Machine-learning estimates, not calculations

bulk 2H-MoS2, substitutional Al on the Mo site and a single Cl atom replacing S on neighbouring sites
functional: ML-estimated HSE06
charge-neutral pair binding energy: 1.91 eV